Wherever a method is named below, the value is a machine-learned estimate of what it would give, not a calculation or measurement. Some random noise has been added.

What does ML-predicted r2SCAN give for the best-site segregation energy of a single Ga atom replacing Si sitting between the YIn film and the Si(111) surface (remark: an idealized interface)? -1.2 eV.
Within the ML-predicted r2SCAN approximation, the segregation energy (dopant energy at the best interface site minus that inside the semiconductor) for the Zn_Si substitutional defect sitting between the Cr3Si (A15) film and the Si(110) surface (remark: an idealized interface) takes the value about -1.72 eV.
In the ML-predicted r2SCAN description of Sn on the Si sublattice at the Si(111) face beneath a layer of YGa2 (relaxed from COD 1523117) (remark: an idealized interface), the best-site segregation energy is -0.2 eV.
ML-predicted r2SCAN predicts the interfacial segregation energy for Pt3Sn on Si(001) with substitutional Bi at the interface (remark: an idealized interface) to be about -1.9 eV.
With the ML-predicted r2SCAN functional, the interface segregation energy (referenced to the dopant inside the semiconductor, negative if the best interface site attracts it) for an extra Ti atom between lattice sites at the interface of TaRh3 on Si(001) (remark: an idealized interface) works out to -2.4 eV.
For a system consisting of P occupying one Ge site where Hf2Ga3 meets Ge(111) (remark: an idealized interface), the ML-predicted r2SCAN interfacial dopant segregation energy is -1.6 eV.
The value we adopt for the ML-predicted r2SCAN interface segregation energy (lowest-energy interface site minus semiconductor bulk site) of one Zr atom in an interstitial position at the Si(110) face beneath a layer of Zn (remark: an idealized interface) is -2.2 eV.
Modelling the W interstitial sitting between the Ru film and the Si(110) surface (remark: an idealized interface) with ML-predicted r2SCAN, one finds that the segregation energy is -3.16 eV.
We report the ML-predicted r2SCAN interfacial dopant segregation energy for Te on a host lattice site at the plane of contact between WP2 and Si(111) (remark: an idealized interface) as about -1.2 eV.
For Mg occupying one Si site at the interface between IrSi and Si(110) (remark: an idealized interface), the ML-predicted r2SCAN interfacial segregation energy (energy at the preferred interface site, taking the semiconductor interior as zero) is -3.0 eV.
With ML-predicted r2SCAN, the segregation energy per atom (most stable interface position minus a position inside the semiconductor) for Sb substituting for Ge at the interface of Ge(001) with an overlayer of Gd3Si5 (remark: an idealized interface) is -1.8 eV.
For reference, the ML-predicted r2SCAN segregation energy (dopant energy at the best interface site minus that inside the semiconductor) for the In-on-Si substitution at the interface between LaGe and SiGe(110) (remark: an idealized interface) is -1.3 eV.
With the ML-predicted r2SCAN functional, the interfacial segregation energy (energy at the preferred interface site, taking the semiconductor interior as zero) for Zn on a host lattice site at the interface of Ni2Si on Ge(111) (remark: an idealized interface) works out to -1.4 eV.
For interstitial Pt in the interfacial region of Ag (fcc)/Ge(111) (remark: an idealized interface), the dopant segregation energy at the ML-predicted r2SCAN level of theory is -1.1 eV.
